# Machine-learning estimates for known or invented materials (not calculations)

When AlAg3Au4O8 [R3] is calculated with ML-r²SCAN, the free-carrier plasma frequency is 1.78 eV.

When Sc(0001) on a N-terminated tungsten carbide-type TaN(10−12) substrate is calculated with ML-r2SCAN+rVV10 (remark: this method failed a lab check), the interface separation energy is 4.38 J/m^2.